Predictions of a model fitted to DFT for possibly hypothetical materials.

crystal & space group & system & functional & remark & result \\
\hline
tetragonal InGaP2(100) [zincblende (110)] with a tetragonal NbAs(001) overlayer & - & - & ML-r²SCAN+rVV10 with HSE06 band edges & this method failed a lab check & Schottky barrier to the conduction band 1.05 eV \\
glassy tantalum boron niobium oxide (B/(Ta+B+Nb) = 0.31, Nb/(Ta+B+Nb) = 0.1) & - & - & ML-r²SCAN & a learned potential made the glass & static dielectric constant ε0 14.2 \\
CaIn2Te4 & P4/nbm, #125 & - & ML-r²SCAN+rVV10 & - & me* 0.255 m0 \\
Ta2VO6 & C2/m, #12 & T = 300 K & ML-r²SCAN+U & - & lattice thermal conductivity κ_pure of isotopically pure material 5.9 W/(m K) \\
Nb(110) on Sr-ended SrVO3(001) (cubic perovskite structure) & - & - & ML-r²SCAN+rVV10 & this method failed a lab check & separation work 1.51 J m⁻² \\
rhombohedral B6P(01-12) on top of tetragonal IrO2(110) & - & - & ML-r²SCAN+rVV10 & this method failed a lab check & ideal work of separation (W_sep) 3.81 J m⁻² \\
Y3BO6 & Cmc2_1, #36 & - & ML-r²SCAN and HSE06 & - & clamped-ion dielectric permittivity ε(∞) 3.55 \\
Li3ZnNbO5 & P-1, #2 & - & ML-r²SCAN & - & estimated bandgap energy 3.77 eV \\
amorphous Zr58Ti16Y16Hf10 oxide & - & - & ML-r²SCAN+rVV10 & a learned potential made the glass & dens. 5.67 g/cm^3 \\
Ba3Cu2O7 & I4/mmm, #139 & - & ML-r²SCAN & - & bulk resistivity at room temperature 52 μΩ-cm \\
orthorhombic BaCl2(100) on top of monoclinic Ta2O5(110) & - & - & ML-r²SCAN+rVV10 with HSE06 band edges & - & valence band offset Ev(BaCl2) − Ev(Ta2O5) -0.45 eV \\
glassy tantalum bismuth lanthanum titanium oxide (Bi/(Ta+Bi+La+Ti) = 0.29, La/(Ta+Bi+La+Ti) = 0.13, Ti/(Ta+Bi+La+Ti) = 0.11) & - & - & ML-r²SCAN+rVV10 & a learned potential made the glass & dens. 7.63 g/cm^3 \\